Values estimated by a neural network (not simulated directly)

[ML-r²SCAN] Ca9Ge4O (space group I4/m): largest frequency gap in the phonon band structure = 41 cm⁻¹
[ML-r2SCAN+U] Sr2CrF8 (space group C2/m): largest frequency gap in the phonon band structure = 44 cm⁻¹
[ML-r²SCAN] YCu2BPb2O9 (space group P21): largest frequency gap in the phonon band structure = 208 cm⁻¹
[ML-r2SCAN+rVV10] tritin octafluoride (space group P21/c): largest frequency gap in the phonon band structure = 32 cm⁻¹